Estimates, from a fitted model

# ML-estimated band gap [electron volts]; ML-estimated enthalpy of formation [eV/atom]; ML-estimated Debye temperature Θ_D [K]; ML-estimated highest optical mode frequency [cm⁻¹]; ML-estimated volume per atom [Å³ per atom]
Ho₂CuLu₄O₁₀ is 2.6 -3.50 380 700 12.70
DyGa₃Te₆ is 0.71 -0.75 184 233 30.8
SnHg₃I₆Br₄ is 2.3 -0.49 96.8 222 38.4
Cu2WS0.16Se3.84 is 1.7 -0.36 183 355 23.6
Y₀.₉₄La₀.₀₆Cu₃Se₃ is 0.9 -0.90 249 230 19.69
HgAuSO is 1.6 -0.28 131 598 19.62
Ba₄Ti₂.₅₇Pt₀.₄₃O₁₀ is 2.9 -3.20 372 793 14.76
Ge₄NCl₁₃ is 4.9 -0.98 157 732 28.2
K₂Ga₂GeSe₆ is 2.3 -0.92 182 322 28.3
Ba2HfZrYN5 is 1.8 -1.65 395 720 16.50
Rb₁.₈Te₀.₀₂Se₀.₉₈ is 2.4 -1.29 140 113 41.5
CsSn₀.₁₃Ge₀.₈₇Br₃ is 2.4 -1.29 141 207 36.3
Ni₂SiSe₄ is 0.9 -0.46 263 421 18.78
RbMnCO₃F is 5.4 -2.18 370 1433 14.14
Nd₂Zn₂Pb₄O₉ is 2.6 -1.99 273 593 15.84
NaInSn2S6 is 2.0 -0.74 236 358 22.9
Li₄Nb₂Se₁₁ is 1.5 -0.85 210 371 22.7
GeBi₄Se₇ is 0.42 -0.32 176 185 27.3
Er₀.₉₇Lu₀.₀₃Cl₃ is 6.3 -2.59 179 303 30.1
K₂BrF·H₂O is 5.8 -1.82 228 2395 18.12
Gd₀.₂₅Y₀.₇₅Bi₂ClO₄ is 2.4 -2.20 290 554 16.59
Ge0.99P0.01 is 0.72 -0.01 353 320 22.7
K₃BrO is 2.9 -1.59 243 266 28.0
KNdS₁.₉₈Se₀.₀₂ is 3.6 -2.12 283 250 27.5
hexagonal Li₀.₃Zn₀.₉Ge₁.₁Al₀.₇N₃ [P6₃mc] is 3.6 -0.71 623 856 11.31
LuAgS₂ is 2.6 -1.49 213 291 21.7
BeP is 1.3 -0.44 731 633 12.98
orthorhombic Sr₃Gd₂(PSe₄)₄ [Pbcn] is 2.1 -1.11 195 440 27.0
Al₀.₉₁Hg₀.₀₉Sb₀.₉Te₀.₁ is 1.3 -0.27 257 355 29.0
Sr₂.₉₁Ca₀.₀₉SbN is 1.2 -1.09 293 297 27.7
BeSiAs₂ is 1.7 -0.29 457 553 18.75
Eu₂MnNiO₆ is 1.5 -2.61 414 633 11.06